Estimates, from a fitted model

Each compound, then its ML-estimated bulk modulus [GPa]
BaFeTe2 32.9
K3HfB12C3 138
Fd-3m ZrRh2 205
Mg0.85Fe0.15O 163
Fe(ClO3)3 22.8
MgS6Ta2 46.4
Er2Se3O12 57
Sr(SO3)2 22.8